Compound  Space group  Theory  Result
monoclinic Ho9In10Si5  Cm  ML-r2SCAN+rVV10, from the Fermi surface  mean plasma frequency 2.6 eV
tetragonal Ag4Co2La5Tl6Zn  P4/mmm  ML-r2SCAN  plasma frequency 2.7 eV
orthorhombic Al3CaGe2PtSc2  Amm2  ML-r2SCAN  plasma frequency 2.8 eV
rhombohedral BCo6CrW4  R-3m  ML-r2SCAN  plasma frequency 2.3 eV
orthorhombic Au4Cu2GaPd2Zn  Amm2  ML-r2SCAN  plasma frequency 6.4 eV
monoclinic Ag33Ba15Sr5  C2/m  ML-r2SCAN+rVV10  plasma frequency 2.2 eV
hexagonal Al6Au3La2  P-62m  ML-r2SCAN  plasma frequency 3.5 eV
orthorhombic AgCd2GaTe4  Amm2  ML-r2SCAN+rVV10  plasma frequency 1.1 eV
Ba2Dy2Zr6NpN7  C2/m  ML-r2SCAN  plasma frequency 2.1 eV
trigonal LaMgPt2Zn2  P-3m1  ML-r2SCAN  plasma frequency 5.0 eV
tetragonal Au2PtY  I4/mmm  ML-r2SCAN  plasma frequency 5.1 eV
triclinic GaScZn2  P1  ML-r2SCAN  plasma frequency 3.4 eV
monoclinic Ba2In3Mg  Cm  ML-r2SCAN  plasma frequency 2.4 eV
tetragonal Ba2Cu12InSn3Zn  P4/mmm  ML-r2SCAN  plasma frequency 4.5 eV
orthorhombic Al3InPd7W11  Immm  ML-r2SCAN  plasma frequency 3.4 eV
cubic CuLaNiSi2  Fm-3m  ML-r2SCAN  plasma frequency 5.2 eV